Estimates from a network trained on simulations for real and hypothetical materials (not first-principles results)

crystal	functional	mass density [g/cc]
melt-quenched amorphous Si38Se62	an ML model of a learned potential	3.01